Crystal & Space group & System & Theory & Remark & Result \\
\hline
Ba3InN & Pm-3m & - & ML-r²SCAN & - & E$_{form}$ -0.52 eV/atom \\
Cs2AgTaTe4 & Fddd & (011) surface & ML-r2SCAN+rVV10 & - & VBM depth below vacuum 4.21 eV \\
LaNi$_3$BRh$_2$O$_9$(11$\bar{2}$0) slab & R$\bar{3}$ & - & an ML model of the study of adsorption in HSE06 (starting from r2SCAN's structures) & - & energy of fluorine adsorption with the Heyd–Scuseria–Ernzerhof (HSE06) functional -0.73 eV \\
Si$_{1-x}$Rh$_x$ (x = 0.375)–Si$_{1-x}$Ge$_x$ (x = 0.21875) heterointerface, coherently strained to (001)-oriented Si & - & - & ML-HSE06 + SOC & this method failed a lab check & electron barrier from Si$_{0.625}$Rh$_{0.375}$ into Si$_{0.78125}$Ge$_{0.21875}$ -0.01 eV \\
Bi$_2$VTe$_4$(0001) slab & R$\bar{3}$m & - & ML-r2SCAN+rVV10 & - & VBM depth below vacuum 4.79 eV \\
bilayer TiTe & - & - & ML-r2SCAN+rVV10 & this method failed a lab check & separation work 0.397 J/m^2 \\
Ge$_7$Ga & I4/mmm & - & ML-GGA-PBEsol & - & room-temperature resistivity 28.4 μΩ-cm \\
Al2Hf5N3 & P4/ncc & - & ML-GGA-PBEsol & - & room-temperature resistivity 49 μΩ-cm \\
Zn$_x$Cd$_{1-x}$Se (x = 0.125)–AlSb heterointerface, coherently strained to (110)-oriented ZnTe & - & - & ML-HSE06 + SOC & this method failed a lab check & hole barrier from Zn$_{0.125}$Cd$_{0.875}$Se into AlSb -1.27 eV \\
CuZnAl4 & P-3m1 & - & ML-r²SCAN & - & shear elastic modulus 45.1 GPa \\
La$_6$GeTe$_5$ & C2/m & Ge_La–La_Ge double antisite, charge: 0 & ML-r²SCAN & - & antisite pair formation energy (nearby sites) 6.75 eV \\
melt-quenched amorphous Si–Ge–O (19.3 at.% Si, 14 at.% Ge and 66.7 at.% O) & - & - & ML-r²SCAN & a learned potential made the glass & static dielectric constant 4.45 \\
Zr$_{10}$Al$_6$Ga$_4$Si$_5$ & I4$_1$/amd & - & ML-r²SCAN & - & compression modulus 126 GPa \\
ZrNb2O7 & C2/c & - & ML-r²SCAN & - & E$_{form}$ -3.13 eV/atom \\
BaYAl & Cmcm & - & ML-r²SCAN & - & average linear thermal expansion coefficient at 300 K 15.6 ppm/K \\
Y3ErInAgSe8 & P3m1 & - & ML-r2SCANh & - & optical dielectric constant 6.19 \\
crystalline AuAlC$_2$ deposited on a-HfO$_2$, interfacial oxygen 7 nm⁻² & - & - & ML-r²SCAN & a learned potential made the glass; this method failed a lab check & effective work function of the metal on the dielectric 4.26 eV \\
Zr$_4$Nb$_{10}$Mo$_5$ & P6/mmm & - & ML-GGA-PBEsol & - & E$_{form}$ -0.04 eV/atom \\
melt-quenched amorphous ZrCN (atomic ratio Zr:C:N = 77:11:12, mass density 2.398 g cm⁻³) & - & - & ML-r2SCAN+rVV10 & a learned potential made the glass & modulus of elasticity in tension 112 GPa \\
MgSnAs2 & I-42d & - & ML-r2SCAN+rVV10 & without LO-TO splitting & maximum zone-center phonon frequency (no LO-TO splitting) 293 cm^-1 \\
cubic PtAl(100)/tetragonal Gd$_2$BiO$_2$(103) & - & - & ML-r2SCAN+rVV10 & this method failed a lab check & interface separation energy 1.56 J/m^2 \\
In$_{0.5625}$Al$_{0.3125}$Ga$_{0.125}$As–ZnS$_{1-x}$Te$_x$ (x = 0.5625) heterointerface, coherently strained to (001)-oriented GaAs & - & - & ML-HSE06 + SOC & this method failed a lab check & hole barrier from In$_{0.5625}$Al$_{0.3125}$Ga$_{0.125}$As into ZnS$_{0.4375}$Te$_{0.5625}$ 0.29 eV \\
Ca$_3$HfS$_5$ & P4/ncc & - & ML-r²SCAN & - & compression modulus 51.0 GPa \\
K2MgI4 & I4/mmm & - & ML-HSE & - & optical dielectric constant 3.28 \\
Hf$_3$PdC(010) slab & Cmcm & - & ML-BEEF-vdW, on RPBE's structures & - & E$_{ads}$(O) from BEEF-vdW -3.20 eV \\
GdCo(100) slab & I4$_1$/amd & - & ML-r²SCAN & - & work function Φ 3.00 eV \\
TaB/β-Ga$_2$O$_3$(001) Schottky junction & - & - & ML-r2SCAN with HSE06 band edges & this method failed a lab check & φ$_{Bn}$ 0.18 eV \\
Sc$_4$Be$_{12}$Al$_4$Co$_9$Ru$_3$ & P1 & - & ML-LDA & - & E$_{form}$ -0.38 eV/atom \\
largely disordered TaY deposited on a-Al$_2$O$_3$, interfacial oxygen 2 nm⁻² & - & - & ML-r²SCAN & a learned potential made the glass & work per unit area to separate the interface without relaxation 4.11 J/m^2 \\
perovskite DyGaO$_3$(101) slab & - & - & ML-r²SCAN & - & E$_{ads}$ of CH$_3$ (r2SCAN) 0.98 eV \\
YNbGa$_2$P$_8$Ru$_2$Pt$_2$ & P$\bar{1}$ & - & ML-r²SCAN & - & compression modulus 154 GPa \\
hexagonal SrCuAs(11$\bar{2}$0)/hexagonal Ti(0001) & - & - & ML-r2SCAN+rVV10 & this method failed a lab check & interface separation energy 2.54 J/m^2 \\